According to an ML model of the study of adsorption in HSE06 (starting from r2SCAN's structures), Sc5P2Bi2(100) (Cmce) has an O adsorption energy (HSE06) of -2.48 eV. According to ML-r²SCAN, Cu and In on each other's sites in MgCu4In (F-43m) (charge: 0) has a swap energy ΔE_swap for two nearby atoms of 0.79 eV. At the ML-PBEsol level, Ti2InC MAX phase(10-10) shows a surface energy σ of 2.01 J m⁻². According to ML-r²SCAN, HfSn on an indium arsenide (110) substrate has a specific interfacial energy of 0.15 J m⁻². According to ML-PBEsol, ZnAl2Ti7N11 (Cm) has a predicted Eg of 0.00 eV. According to ML-r2SCAN+rVV10, C10H10AgCl5N2 (Ibam) has a predicted Eg of 2.01 eV. According to ML-HSE06, Sr4SbAsN (R-3m) has a predicted Eg of 0.00 eV. At the ML-r2SCAN+rVV10 with HSE06 band edges level, Ru(0001) on BaO(001) (rock salt structure) shows a Schottky barrier Φn of 1.53 eV. According to ML-r²SCAN, Ca2LaTaP4 (Pmn2_1) (remark: without LO-TO splitting) has an ω_max(Γ) of 398 cm⁻¹. At the ML-HSE06 level, Mn6Bi2O9 (P-31m) shows a predicted Eg of 2.12 eV. At the ML-r²SCAN level, a dilute Sn solute in Ag (Fm-3m) shows a solution enthalpy referenced to the pure solute element of 0.04 eV. At the ML-r2SCAN+rVV10 level, LaBr2 (2L) (remark: this method failed a lab check) shows an ideal work of separation of 0.201 J m⁻². At the ML-r2SCAN+rVV10 level, Cd3Hg2Te5 (I-4m2) shows a predicted Eg of 0.35 eV. At the ML-r²SCAN level, HfMnN2(10-12) (P6_3/mmc) shows a workfunction of 3.78 eV. At the ML-r2SCAN with HSE06 band edges level, Cl on the S site (Cl(S)) in Co2Ge3S3 (R-3) (in the growth that favours it most) (remark: further charges may be stable) shows a defect formation energy E^f for a mid-gap Fermi level of 1.42 eV. According to ML-r2SCAN+rVV10, In2C2Cl(10-1) (C2/m) has a surface energy σ of 0.38 J m⁻². According to ML-RPBE, Sr3CaPd4Se4(110) (P-1) has a RPBE-calculated adsorption energy E_ads for CO of -1.06 eV. At the ML-r²SCAN level, the crystalline Mo3Al/a-HfO2 interface, with 2 O/nm² at the interface (remark: a learned potential made the glass) shows a work of separation W_sep without relaxation of 2.66 J m⁻². At the ML-RPBE level, PrCdTl(11-21) (P-62m) shows a RPBE ΔE_ads(*C) of 2.75 eV. According to ML-r²SCAN, Ba2Y2S5(010) (C2/m) has an ionization energy of 4.68 eV. According to ML-r2SCAN+rVV10, Cu2HfRuS5 (P2_1/c) has a formation energy of -0.84 eV atom⁻¹. At the ML-r2SCAN+rVV10 with HSE06 band edges level, tetragonal copper dialuminide (211) on a cubic copper tantalum sulfide (110) substrate (remark: this method failed a lab check) shows a Schottky barrier Φn of 1.11 eV. At the ML-r²SCAN level, Nb3CrRe5(011) (Imma) shows a workfunction of 3.99 eV. At the ML-HSE06 level, Cu2Mn3Nb2O12 (P-1) shows a total (electronic + ionic) dielectric constant of 18.8. According to ML-HSE06+SOC, the Ge0.875Sn0.125–Si0.15625Ge0.84375 heterointerface, pseudomorphic on GaAs(110) (remark: this method failed a lab check) has a conduction band offset Ec(Si0.15625Ge0.84375) − Ec(Ge0.875Sn0.125) of 0.18 eV. At the ML-r2SCAN+rVV10 level, 4H silicon carbide (11-20)/orthorhombic Ag2BaSnS4(001) (remark: this method failed a lab check) shows a work of separation W_sep of 1.18 J m⁻². According to ML-DD-RSH-CAM, In on the Sn site (In(Sn)) in Ba3Sn2 (P4_32_12) (remark: further charges may be stable) has a (0/-) level relative to the valence band maximum of 0.33 eV. At the ML-r2SCAN with HSE06 band edges level, Br on O's site in Zn2V2O7 (C2/c) (in the growth that favours it most) (remark: further charges may be stable) shows a defect formation energy E^f for a mid-gap Fermi level of 0.68 eV. According to ML-r2SCAN+rVV10, C18H28Br2O2 (P-1) has a formation energy of -0.17 eV atom⁻¹. According to ML-r²SCAN, a neutral Li vacancy (V(Li)) in Li3Ce2PuS6 (C2/m) (Li-rich) has a defect formation enthalpy ΔHf of 2.02 eV. According to ML-r2SCAN+rVV10, Fr2SnAs2 (Ibam) has a shear modulus of 6.3 GPa. According to ML-r2SCAN+rVV10, CaZn2Sn2(11-2) (C2/m) has a surface energy σ of 0.68 J m⁻².